Learned estimates of DFT results for possibly hypothetical materials (not simulated directly):

Calculations on ZrV2B2 (Immm, #71) with ML-DFT (r2SCAN) yield a spin polarisation at Fermi level of 2 %.